Zr (10-11) [P63/mmc] on Y3Ge5 (011) [Fdd2], lattice match 2 by ML-r2SCAN+rVV10 (remark: this method failed a lab check) => work of interfacial separation 3.18 J m⁻²
Al (100) [Fm-3m] on HfSe3 (001) [P21/m] by ML-r2SCAN+rVV10 (remark: this method failed a lab check) => work of interfacial separation 0.70 J m⁻²
ZnO (11-20) [P63mc] on CaMg2Bi2 (0001) [P-3m1] by ML-r2SCAN+rVV10 (remark: this method failed a lab check) => work of interfacial separation 1.39 J m⁻²
TiRu (110) [Pm-3m] on ZrSe3 (001) [P21/m] by ML-r2SCAN+rVV10 (remark: this method failed a lab check) => work of interfacial separation 2.30 J m⁻²